Crystal & Theory & Remark & Hole barrier from the first layer into the second [eV] \\
\hline
interface of Ga₀.₆₈₇₅In₀.₃₁₂₅As with Zn₀.₉₃₇₅Hg₀.₀₆₂₅Se, strained to InAs (001) & ML-HSE06+SOC & this method failed a lab check & 0.66 \\
In0.1875Ga0.8125Sb/In0.6875Ga0.3125As on In0.8125Ga0.1875As(001) & ML-HSE06+SOC & this method failed a lab check & 0.74 \\
In0.5Ga0.5As/GaAs on GaAs(001) & ML-HSE06+SOC & this method failed a lab check & 0.19 \\
AlSb/In0.0625Al0.8125Ga0.125As0.1875Sb0.8125 on GaSb(110) & ML-HSE06+SOC & this method failed a lab check & 0.03 \\
interface of Cd₀.₈₇₅Zn₀.₁₂₅Se with Mg₀.₈₇₅Cd₀.₁₂₅Se, strained to InP (001) & ML-HSE06+SOC & this method failed a lab check & 0.75 \\
interface of Ge with Al₀.₅₆₂₅In₀.₄₃₇₅As, strained to InP (001) & ML-HSE06+SOC & this method failed a lab check & 0.97 \\
interface of In₀.₆₂₅Ga₀.₃₇₅As₀.₅₆₂₅Sb₀.₄₃₇₅ with AlSb₀.₈₇₅As₀.₁₂₅, strained to GaSb (001) & ML-HSE06+SOC & this method failed a lab check & 0.23 \\
interface of Ge₀.₇₁₈₇₅Si₀.₂₈₁₂₅ with Al₀.₃₇₅In₀.₆₂₅P, strained to Sn (001) & ML-HSE06+SOC & this method failed a lab check & 0.94 \\
interface of In₀.₉₃₇₅Ga₀.₀₆₂₅As₀.₈₇₅Sb₀.₁₂₅ with In₀.₇₅Al₀.₂₅As₀.₅Sb₀.₅, strained to InAs (001) & ML-HSE06+SOC & this method failed a lab check & -0.19 \\
interface of Al₀.₉₃₇₅In₀.₀₆₂₅Sb with In₀.₂₅Ga₀.₇₅As₀.₁₈₇₅Sb₀.₈₁₂₅, strained to In₀.₈₇₅Al₀.₁₂₅As (001) & ML-HSE06+SOC & this method failed a lab check & -0.33 \\
interface of In₀.₃₇₅Al₀.₅₆₂₅Ga₀.₀₆₂₅As with Hg₀.₂₅Cd₀.₇₅S₀.₃₇₅Se₀.₆₂₅, strained to Ge (001) & ML-HSE06+SOC & this method failed a lab check & 0.49 \\
In0.875Al0.125As0.25P0.75/CdS on InP(001) & ML-HSE06+SOC & this method failed a lab check & 0.99 \\
interface of Al₀.₇₅In₀.₂₅As with In₀.₁₂₅Ga₀.₈₇₅As₀.₇₅Sb₀.₂₅, strained to AlP₀.₇₅Sb₀.₂₅ (001) & ML-HSE06+SOC & this method failed a lab check & -0.76 \\
Si0.09375Ge0.90625/Si0.6875Ge0.1875Sn0.125 on GaAs(110) & ML-HSE06+SOC & this method failed a lab check & 0.27 \\
interface of Cd₀.₆₂₅Zn₀.₃₇₅Se with MgTe₀.₃₇₅S₀.₆₂₅, strained to InP (001) & ML-HSE06+SOC & this method failed a lab check & -0.05 \\
interface of InSb₀.₀₆₂₅As₀.₉₃₇₅ with In₀.₅Al₀.₁₂₅Ga₀.₃₇₅As, strained to GaSb (001) & ML-HSE06+SOC & this method failed a lab check & -0.03 \\
interface of Ga₀.₈₇₅In₀.₁₂₅As with In₀.₁₈₇₅Al₀.₅Ga₀.₃₁₂₅P₀.₁₈₇₅Sb₀.₈₁₂₅, strained to Ge (110) & ML-HSE06+SOC & this method failed a lab check & -0.75 \\
In0.125Al0.75Ga0.125N/AlN on Al0.4375Ga0.5625N(0001) & ML-HSE06+SOC & this method failed a lab check & 0.24 \\
interface of Al₀.₉₃₇₅In₀.₀₆₂₅N with Ga₀.₇₅Al₀.₂₅N, strained to GaN (10−10) & ML-HSE06+SOC & this method failed a lab check & -0.39 \\
interface of Ga₀.₅In₀.₅P with Ga₀.₅₆₂₅Al₀.₄₃₇₅As, strained to AlAs (110) & ML-HSE06+SOC & this method failed a lab check & -0.22 \\
interface of Ga₀.₅In₀.₅P with Al₀.₈₇₅Ga₀.₁₂₅As₀.₉₃₇₅Sb₀.₀₆₂₅, strained to In₀.₃₇₅Ga₀.₆₂₅As (001) & ML-HSE06+SOC & this method failed a lab check & -0.04 \\
interface of Ge₀.₅₃₁₂₅Si₀.₄₆₈₇₅ with ZnS₀.₃₁₂₅Se₀.₆₂₅Te₀.₀₆₂₅, strained to Si₀.₄₀₆₂₅Ge₀.₅₉₃₇₅ (001) & ML-HSE06+SOC & this method failed a lab check & 1.03 \\
Hg0.5625Zn0.4375S/GaP on GaAs(110) & ML-HSE06+SOC & this method failed a lab check & -0.58 \\
interface of In₀.₁₂₅Ga₀.₈₇₅As₀.₁₈₇₅Sb₀.₈₁₂₅ with Ga₀.₁₈₇₅Al₀.₈₁₂₅As, strained to GaP (001) & ML-HSE06+SOC & this method failed a lab check & 1.59 \\